{"compound": "TaWSe₄(0001) slab", "space_group": "P3̄m1", "method": "ML-r2SCAN+D4", "work function [eV]": 5.1}
{"compound": "1L WSe₂ in contact with NbSe₂", "method": "ML-r2SCAN+rVV10", "energy per unit area to separate the interface into unrelaxed slabs [J/m²]": 0.3}
{"compound": "NaH2As3O9", "space_group": "P-1", "method": "ML-PBEsol", "heat of formation [eV atom⁻¹]": -1.3}
{"compound": "Be₃W/amorphous Al₂O₃ stack", "method": "ML-r2SCAN", "remark": "a learned potential made the glass; this method failed a lab check", "effective metal work function [eV]": 3.8}
{"compound": "Hf10P6As5", "space_group": "P63/mmc", "method": "ML-r2SCAN", "G [GPa]": 78}
{"compound": "Y3Si5 on β-Ga2O3(001)", "method": "ML-r2SCAN", "interfacial energy per unit area (γ_int) [J/m²]": -2.5}
{"compound": "LaYAg₂S₂O₂(110) slab", "space_group": "P1̄", "system": "from the bulk band edges", "method": "ML-r2SCAN", "E_vac − E_VBM [eV]": 5.0}
{"compound": "SrLaFeSnO₆", "space_group": "P2₁", "system": "for T = 300 K", "method": "ML-r2SCAN+U", "isotopically pure lattice thermal conductivity [W/m-K]": 4}